compound; symmetry; theory; formation energy [eV/atom]
LiPaSn2O5; Cmc21; ML-r²SCAN+rVV10; -2.40